Source of all values: a machine-learned model estimating the named method's output, not calculations or measurements. Some random noise has been added.

Going by surrogate HSE06, the defect-defect binding energy for Pd on the Si sublattice in the first coordination shell of F at a site normally held by Ge in SiGe (remark: all defects neutral) should be 2.78 eV.
For reference, the surrogate r2SCAN+rVV10 relaxed work of separation for TaSi2(11-21) (C40 structure) covered first with 4.3 atoms/nm² of B and then with Pb(001) (remark: this method has passed no lab check, and failed one on pairs that react) is 1.4 J/m².
The short answer is that the surrogate HSE06 binding energy (drop in energy from two distant neutral defects to one neutral pair) for a complex of S substituting for O and a single Na interstitial at nearest-neighbour separation in Al2O3 (C2/m) is -0.16 eV.
In surrogate r2SCAN+rVV10, the relaxed work of separation (impurity left on the energetically preferred surface) associated with an interface holding C at 7.9 atoms per nm² between Ru(0001) and rhombohedral perovskite-type LaAlO3(10-10) (remark: this method failed a lab check: a work of adhesion's change between two substrates) is 1.64 J/m².
Modelling W(110)/Hf-ended SrHfO3(101) (orthorhombic perovskite structure) with 3.0e14 atoms/cm² of S between film and substrate (remark: this method failed a lab check: a work of adhesion's change between two substrates) with surrogate r2SCAN+rVV10, one finds that the relaxed separation work (lower of the values for leaving the impurity on the film or on the substrate) is 0.8 J/m².
The relaxed separation work (lower of the values for leaving the impurity on the film or on the substrate) obtained with surrogate r2SCAN for N-ended tungsten carbide-type TaN(10-12) covered first with N at 10.5 atoms per nm² and then with W(110) (remark: not checked against measurements) is about 1.1 J/m2.
Question: For the first-neighbour pair formed by one Bi atom in place of a host Se atom and the Ge-on-Zn substitution in zinc-blende ZnSe, what is the neutral binding energy (referenced to the two isolated neutral defects, positive if pairing is favoured) in surrogate HSE06? Answer: 2.86 eV.
For a dopant-vacancy complex of composition Ge2ZnV in silicon, the total binding energy (fully separated minus clustered, neutral charge states throughout) expected from surrogate HSE06 is 3.0 eV.
The predicted dopant segregation energy for Sb on SiGe(110) with an interstitial vanadium atom at the interface (remark: an idealized interface), using surrogate r2SCAN, is about -0.47 eV.
Next is a pair of adjacent defects in LaAlO3 comprising a single Nb interstitial and Zn at an interstitial site (remark: all defects neutral), where surrogate HSE06 puts the defect-defect binding energy at 1.3 eV.
With the surrogate r2SCAN+rVV10 functional, the work of adhesion (energy per area to part the interface into relaxed surfaces, leaving the impurity where the energy is lower) for B-ended aluminium diboride-type NbB2(0001) covered first with an amount of C equivalent to 2/3 ML and then with Au(001) (remark: this method has passed no lab check, and failed one on pairs that react) works out to about 0.79 J/m2.
